Machine-learning estimates for real and hypothetical materials (not simulated directly):

We ran ML-r2SCAN+rVV10 on amorphous Co54B36Mg10 oxide (remark: a learned potential made the glass) and found that its Young's modulus is 81 GPa.